Throughout this document, values are a machine-learned model's estimates of what the named functional would produce, not calculations or measurements. Some random noise has been added.

The binding energy for a complex of interstitial Li and an extra Ta atom between lattice sites at nearest-neighbour separation in Ga2O3 (remark: all defects neutral), according to ML-predicted HSE06, is about 0.0 eV.
Evaluating the complex binding energy (sum of the two neutral formation energies minus that of the neutral pair) for a complex of a single H atom replacing O and a single Y atom replacing Ce at nearest-neighbour separation in CeO2 (Fm-3m) with ML-predicted HSE06 gives 0.0 eV.
Density functional theory with ML-predicted HSE06 puts the binding energy (cost of moving the two defects far apart, all species neutral) for the Pd interstitial with an extra H atom between lattice sites as its nearest neighbour in zinc-blende GaAs at 1.14 eV.
Here the pair binding energy for Bi on the S sublattice immediately neighbouring Ge occupying one Mo site in MoS2 (P63/mmc) (remark: all defects neutral) is given by ML-predicted HSE06 as 0.5 eV.
ML-predicted HSE06 neutral-state binding energy for a defect pair in LaAlO3 with the H-on-O substitution next to Cr substituting for La: about 0.1 eV.
Within the ML-predicted HSE06 approximation, the neutral-pair binding energy (positive when the pair is more stable than its separate neutral parts) for ZrO2 (P21/c) with interstitial B sitting right next to F at a site normally held by O takes the value -0.66 eV.
If ML-predicted HSE06 is used for Pt substituting for Hf and the C_Hf substitutional defect on neighbouring sites in Hf0.5Zr0.5O2 in hafnia's polar orthorhombic form, with Hf and Zr in alternate (001) planes, the resulting pairing energy (isolated neutral defects minus neutral pair, positive if bound) is about 0.3 eV.
The predicted pairwise binding energy for Si occupying one In site and N at an interstitial site in adjacent positions in the zinc-blende InP lattice (remark: all defects neutral), using ML-predicted HSE06, is 2.10 eV.
In this work, the pair binding energy for a single Fe atom replacing In immediately neighbouring Cr at a site normally held by In in bixbyite In2O3 (remark: all defects neutral) at the ML-predicted HSE06 level is 0.05 eV.
With the ML-predicted HSE06 functional, the complex binding energy (sum of the two neutral formation energies minus that of the neutral pair) for a defect pair in rutile TiO2 with an interstitial Zr atom next to the Se_O substitutional defect works out to 0.0 eV.
In the ML-predicted HSE06 description of the W-on-Sn substitution paired with the Sb_O substitutional defect at nearest-neighbour distance in litharge-type SnO, the pairing energy (isolated neutral defects minus neutral pair, positive if bound) is 0.71 eV.
For Bi at a site normally held by Si and Bi at a site normally held by N on neighbouring sites in β-Si3N4, the binding energy (energy released when two neutral defects form a neutral pair) at the ML-predicted HSE06 level of theory is about 3.5 eV.
In the ML-predicted HSE06 description of Sn occupying one Al site in the first coordination shell of a single Te atom replacing O in θ-Al2O3, the pair stabilization energy (energy saved by combining two neutral defects into a neutral complex) is about -0.2 eV.
